According to ML-r²SCAN+rVV10 with HSE06 band edges, Re_W in WMoTe2Se2 (P-6m2) (growth conditions most conducive to defect formation) (remark: further charges may be stable) has a formation energy with Fermi level at valence band top (charge 0) of 0.91 eV. At the ML-r²SCAN+rVV10 level, La6CrSb2Se7 (I4mm) shows an interband ε2 (2 eV) of 3.39. According to ML-DFT-r2SCAN, Li2ScCu2 (I4/mmm) has a largest atomic moment of 0.146 μB. According to ML-r²SCAN+rVV10, amorphous Nb82Si11Mo4Ge3 oxide (remark: a learned potential made the glass) has a mean coordination of the cations of 5.27.